Y5NbSiRuAu [Pm]
functional: ML-DFT-r2SCAN
bulk modulus B: 78 GPa

monoclinic zinc tetrafluoroborate [C2/m, No. 12]
functional: ML-DFT-r2SCAN
static dielectric constant κ: 4.5

TiGeO4 [Cmmm], interstitial H, in the growth that favours it most
functional: ML-r2SCAN with HSE06 band edges
remark: further charges may be stable
formation energy (EF = Eg/2): -0.3 eV

Fm-3m TiN(100) on P-3m1 Li2CeN2(0001)
functional: ML-r2SCAN+rVV10 with HSE06 band edges
remark: this method failed a lab check
Schottky barrier height for electrons: 0.7 eV

Lu2ZnAgSn [P-3m1], neutral Zn vacancy, Zn-rich
functional: ML-r2SCAN+rVV10
defect formation energy: 1.1 eV

triclinic C12H22Er2O23 [P1, No. 1]
functional: ML-DFT-r2SCAN
bulk modulus B: 36 GPa

bilayer CrSeCl
functional: ML-r2SCAN+rVV10
remark: this method failed a lab check
separation work: 0.24 J/m2

Ti3AlC2 deposited on InP (110)
functional: ML-r2SCAN with HSE06 band edges
remark: this method failed a lab check
Schottky barrier height for electrons: 0.2 eV